ML-r2SCAN+rVV10 gives LaNbGaTe4Au (P-1) (at 300 K) an isotopically pure κ$_{ph}$ of 0.85 W/mK. ML-r2SCAN+rVV10 gives bilayer TiCl$_2$ (remark: this method failed a lab check) a work of adhesion (W$_{ad}$) of 0.198 J/m^2. ML-r2SCAN+rVV10 predicts that non-crystalline Te$_{87}$Sb$_7$Li$_6$ (remark: a learned potential made the glass) has a Young modulus of 20.5 GPa. ML-r²SCAN predicts that the (11-23) surface of TaTi7InN8 (R3m) has an E$_{surf}$ of 1.64 J/m^2. ML-HSE06 gives Ag$_4$Ta$_3$HfS$_8$ (P6$_3$/mmc) a predicted E$_g$ of 0.00 eV. ML-HSE06 with spin–orbit coupling predicts that MgSe/Cd$_{0.875}$Mg$_{0.125}$S$_{0.8125}$Te$_{0.1875}$, strained to Si$_{0.1875}$Ge$_{0.8125}$ (001) (remark: this method failed a lab check) has a ΔE$_c$ (second layer relative to the first layer) of -1.03 eV. ML-r2SCAN+rVV10 predicts that amorphous Ta66Cu24Sc10 oxide (remark: a learned potential made the glass) has a density (d) of 7.22 g cm⁻³. ML-r2SCAN with HSE06 band edges predicts that a bismuth vacancy in Bi$_2$S$_3$ (P2$_1$/c) (in the growth limit that most favours this defect) (remark: further charges may be stable) has a defect formation energy at mid-gap of 1.05 eV.